Machine-learning estimates, not calculations

| crystal | symmetry | system | method | remark | transition level above valence band (+2/+1) [eV] |
|---|---|---|---|---|---|
| 3C-SiC | F-43m | interstitial H next to interstitial Ni | estimated HSE06 | shallow levels aren't counted | 0.01 |